These calculated values have been blurred a little, so none is exact.

Within approximate r2SCAN+rVV10 with HSE06 band edges, the VBM of PbTe relative to InGaSb2 for the PbTe(100)/InGaSb2(100) [zincblende (110)] heterojunction comes to about -0.8 eV.
With the approximate r2SCAN+rVV10 with HSE06 band edges functional, the VBM of La2Hf2O7 relative to LaAlO3 for the La2Hf2O7(110)/rhombohedral LaAlO3(10-14) heterojunction works out to 0.1 eV.
Modelling the Te2O5(001)/MgV2O6(001) heterojunction with approximate r2SCAN+rVV10 with HSE06 band edges, one finds that the VBM of Te2O5 relative to MgV2O6 is about -0.1 eV.
If you need the VBM of CuAlO2 relative to Ba2ZrO4 for the rhombohedral CuAlO2(01-12)/Ba2ZrO4(001) heterojunction, approximate r2SCAN+rVV10 with HSE06 band edges gives 1.99 eV.
Here the VBM of AlGaAs2 relative to GeSe for the AlGaAs2(001) [zincblende (100)]/GeSe(001) heterojunction is given by approximate r2SCAN+rVV10 with HSE06 band edges as 0.5 eV.
Based on approximate r2SCAN+rVV10 with HSE06 band edges, the VBM of SnO2 relative to Ba3W2O9 for the SnO2(101)/Ba3W2O9(11-20) heterojunction is estimated at about -0.3 eV.
For the VBM of Cs2O relative to Ca2SnO4 for the Cs2O(0001)/Ca2SnO4(010) heterojunction, the approximate r2SCAN+rVV10 with HSE06 band edges value is 2.48 eV.
The table lists the approximate r2SCAN+rVV10 with HSE06 band edges VBM of Al4C3 relative to InSb for R-3m Al4C3(0001) on F-43m InSb(111)A as -1.64 eV.
Question: For the AlInAs2(112) [zincblende (110)]/BAs(110) heterojunction, what is the VBM of AlInAs2 relative to BAs in approximate r2SCAN+rVV10 with HSE06 band edges? Answer: about -0.07 eV.
For the Cr2O3(01-12)/hexagonal GaN(11-20) heterojunction, approximate r2SCAN+rVV10 with HSE06 band edges gives the VBM of Cr2O3 relative to GaN as about -0.37 eV.
The predicted VBM of SrMnO3 relative to TiO2 for the SrMnO3(100)/TiO2(112) (I4_1/amd) heterojunction, using approximate r2SCAN+rVV10 with HSE06 band edges, is 1.3 eV.
At the approximate r2SCAN+rVV10 with HSE06 band edges level, the VBM of Cs2ZrCl6 relative to GeO2 for the Cs2ZrCl6(110)/tetragonal GeO2(100) heterojunction is 2.5 eV.
With exchange and correlation described by approximate r2SCAN+rVV10 with HSE06 band edges, the VBM of Rb2P3 relative to SrMg2As2 for the Rb2P3(011)/SrMg2As2(10-11) heterojunction is about 0.3 eV.
For a system consisting of the hexagonal MoTe2(0001)/LaYO3(110) heterojunction, the approximate r2SCAN+rVV10 with HSE06 band edges VBM of MoTe2 relative to LaYO3 is about 1.04 eV.
Result for the Zn2SnO4(101) [spinel (111)]/cubic HfO2(111) heterojunction, approximate r2SCAN+rVV10 with HSE06 band edges level, VBM of Zn2SnO4 relative to HfO2: about 2.26 eV.
If you need the VBM of Te2O5 relative to Nb2O5 for the Te2O5(001)/Nb2O5(100) heterojunction, approximate r2SCAN+rVV10 with HSE06 band edges gives 0.2 eV.
